Learned estimates of DFT results for materials that may not exist (not calculations)

When barium vacancy diffusion in BaRuO3 (No. 150) (ion charge: 3, path: the easiest) is calculated with ML-HSE06 on a learned potential's paths, the barrier height for migration is 1.68 eV. We ran ML-HSE06 on Se vacancy in LiInGeSe4 (I-4) (remark: further charges may be stable) and found that its E(-1/0) - E_VBM is 2.07 eV. When the (110) Mg2Fe3O3Se2 surface (No. 55) (from the bulk band edges) is calculated with ML-HSE06, the IP is 5.09 eV. When K3Na3Sc2In4O12 (No. 164) is calculated with ML-HSE06, the estimated band gap is 3.91 eV. When the VRh/CdZnTe2 (001) metal-semiconductor junction is calculated with ML-r2SCAN with HSE06 band edges (remark: this method failed a lab check), the n-type SBH is 0.83 eV. When Ba2MgSe3 (Pnma) is calculated with ML-r2SCAN+rVV10, the ΔHf is -2.08 eV per atom. We ran ML-r2SCAN on CuRu6Zn5 (No. 10) and found that its estimated band gap is 0.00 eV. We ran ML-HSE06 on La5Ag2C7O21F3 (No. 2) and found that its estimated band gap is 5.16 eV. When a hexagonal WSe2 (0001)/tetragonal MgF2 (110) junction is calculated with ML-r2SCAN+rVV10 with HSE06 band edges, the valence band step from MgF2 to WSe2 is 6.25 eV. When amorphous Si25Se53Te22 is calculated with ML-r2SCAN (remark: a learned potential made the glass), the total dielectric constant (electronic + ionic) is 8.1. When the (221) surface of TiWMoCr (F-43m) is calculated with ML-r2SCAN, the electron work function is 3.94 eV. We ran an ML model of the study of adsorption in HSE06+D4 (starting from r2SCAN+rVV10's structures) on the (010) surface of Ca4La3Cu4Au6 (Pmn21) and found that its E_ads of CO (HSE06+D4) is -1.22 eV. We ran ML-r2SCAN+rVV10 on Ca6Ir3O2 (No. 8) and found that its estimated band gap is 0.00 eV. When the Al0.875Ga0.125As0.0625P0.9375/AlAs heterojunction on a (110) GaAs substrate is calculated with ML-HSE06 + SOC (remark: this method failed a lab check), the conduction band step from Al0.875Ga0.125As0.0625P0.9375 to AlAs is 0.22 eV. We ran ML-r2SCAN on CeFeGe2 (No. 11) and found that its ΔHf is -0.50 eV per atom. We ran ML-r2SCAN+rVV10 on the (01-1) Ca5Ge3O11 surface (No. 2) and found that its E_surf is 0.97 J m⁻². We ran ML-HSE06, on the structure from r2SCAN+U+rVV10 on Fe2BeO3 (No. 59) and found that its clamped-ion dielectric permittivity ε(∞) is 4.28. We ran ML-r2SCAN on the (111) Na2InMo2PO9 surface (No. 43) and found that its E_surf is 0.64 J m⁻². When the (120) surface of Sr2NiAuIn4 (Amm2) is calculated with ML-PBEsol, the E_surf is 0.79 J m⁻². When the NbRh3/Si (110) metal-semiconductor junction is calculated with ML-r2SCAN, the γ_int is -0.94 J m⁻². We ran an ML model of the study of a defect (r2SCAN+rVV10, against HSE06's band edges) on bismuth at an interstitial site in Na3Y3HfIn4S11 (No. 2) (remark: further charges may be stable) and found that its energy of formation of the defect with the Fermi energy at the gap centre, in the growth limit that favours it is 1.98 eV. We ran ML-r2SCAN+rVV10 on the (001) surface of Ag2CdSiTe2S2 (C2) and found that its IP is 5.29 eV. When a-Te0.77Nb0.16Zr0.07O2.08 is calculated with ML-r2SCAN with HSE06's shift (remark: a learned potential made the glass; this method failed a lab check), the estimated Tauc gap is 3.58 eV. When LiCaNpCl8 (No. 82) is calculated with ML-r2SCAN+U (remark: without LO-TO splitting), the maximum zone-center phonon frequency (no LO-TO splitting) is 336 cm-1.